Estimates for ideal, clean interfaces

Within ML-estimated r²SCAN+rVV10, a film of tantalum triselenide (10-2) (P21/m) on Ge4As2Te7(0001) (R-3m) (remark: this method failed a lab check: work of separation) is found to have a W_sep of 0.22 J/m2.

Within ML-estimated r²SCAN+rVV10, a film of molybdenum monocarbide (11-20) (P-6m2) on lanthanum ferrite (100) (Pnma) (remark: this method failed a lab check: work of separation) is found to have a W_sep of 1.51 J/m2.

Pm-3m TiRe(100) on Pm-3m Na3OCl(100) was studied in ML-estimated r²SCAN+rVV10 (remark: this method failed a lab check: work of separation), where its W_sep equals 2.23 J/m2.

P63/m Si3N4(10-10) on F-43m ScAuSn(110) was studied in ML-estimated r²SCAN+rVV10, where its W_sep equals 2.16 J/m2.

Within ML-estimated r²SCAN+rVV10, Ibam Ti6Ge5(011) on P-3m1 BaMg2As2(0001) (remark: this method failed a lab check: work of separation) is found to have a W_sep of 1.36 J/m2.

Within ML-estimated r²SCAN+rVV10, a film of chromium monoboride (021) (Cmcm) on barium orthovanadate (0001) (R-3m) (remark: this method failed a lab check: work of separation) is found to have a W_sep of 0.46 J/m2.

a film of Cu3Au(100) (Pm-3m) on copper aluminum oxide (01-12) (R-3m) was studied in ML-estimated r²SCAN+rVV10 (remark: this method failed a lab check: work of separation), where its W_sep equals 1.42 J/m2.

Within ML-estimated r²SCAN+rVV10, a film of neodymium monotelluride (100) (Fm-3m) on tantalum nitride (10-10) (P-6m2) is found to have a W_sep of 1.5 J/m2.

Within ML-estimated r²SCAN+rVV10, a film of thallium(10-10) (P63/mmc) on nickel monoboride (010) (Cmcm) is found to have a W_sep of 1.64 J/m2.

a film of SrHg(110) (Pm-3m) on cobalt(110) (Fm-3m) was studied in ML-estimated r²SCAN+rVV10, where its W_sep equals 2.17 J/m2.

Within ML-estimated r²SCAN+rVV10, a film of barium trisulfide (100) (P-421m) on Hf2N2S(0001) (P-3m1) is found to have a W_sep of 0.6 J/m2.

Within ML-estimated r²SCAN+rVV10, a film of tantalum monoboride (010) (Cmcm) on rubidium hexachloroplatinate (100) (Fm-3m) (remark: this method failed a lab check: work of separation) is found to have a W_sep of 0.78 J/m2.

Within ML-estimated r²SCAN+rVV10, R-3m Ti8C5(01-12) on I-42d AgInS2(101) (remark: this method failed a lab check: work of separation) is found to have a W_sep of 2.48 J/m2.

a film of LuPd(110) (Pm-3m) on MgAu(111) (Pm-3m) was studied in ML-estimated r²SCAN+rVV10, where its W_sep equals 2.33 J/m2.

a film of CuAu3(111) (Pm-3m) on barium stannate (100) (Pm-3m) was studied in ML-estimated r²SCAN+rVV10 (remark: this method failed a lab check: work of separation), where its W_sep equals 1.28 J/m2.

a film of zirconium nitride (100) (Fm-3m) on SiC2N4(100) (Pn-3m) was studied in ML-estimated r²SCAN+rVV10 (remark: this method failed a lab check: work of separation), where its W_sep equals 1.61 J/m2.

Within ML-estimated r²SCAN+rVV10, a film of titanium dioxide (101) (I41/amd) on ScAlN2(100) (Pmc21) [wurtzite (11-20)] is found to have a W_sep of 1.67 J/m2.

Within ML-estimated r²SCAN+rVV10, a film of titanium ditelluride (0001) (P-3m1) on bismuth(01-12) (R-3m) is found to have a W_sep of 0.37 J/m2.

Within ML-estimated r²SCAN+rVV10, a film of gold(110) (Fm-3m) on magnesium germanium arsenide (100) (I-42d) (remark: this method failed a lab check: work of separation) is found to have a W_sep of 1.67 J/m2.

a film of Ti3InN(100) (Pm-3m) on BaAg2(011) (Imma) was studied in ML-estimated r²SCAN+rVV10, where its W_sep equals 1.34 J/m2.

Within ML-estimated r²SCAN+rVV10, Fm-3m Cu(110) on Fd-3m Bi2Ir2O7(100) is found to have a W_sep of 2.12 J/m2.

a film of ScRh3(111) (Pm-3m) on scandium chloride (0001) (R-3) was studied in ML-estimated r²SCAN+rVV10 (remark: this method failed a lab check: work of separation), where its W_sep equals 0.46 J/m2.

Fd-3m Bi2Ru2O7(110) on P63/mmc MnBi(10-10) was studied in ML-estimated r²SCAN+rVV10, where its W_sep equals 1.71 J/m2.

a film of TiIr3(110) (Pm-3m) on barium titanate (100) (P4mm) was studied in ML-estimated r²SCAN+rVV10 (remark: this method failed a lab check: work of separation), where its W_sep equals 2.25 J/m2.